ML-r2SCAN with hybrid band edges predicts that amorphous Sc2Sr2O5 on 4H-SiC (remark: a learned potential made the glass; this method failed a lab check) has a CBO (Sc2Sr2O5 relative to 4H-SiC) of 0.14 eV.
ML-r2SCAN+rVV10 predicts that Na2Ir(OCs)6 (space group Amm2) has a compression modulus of 30.6 GPa.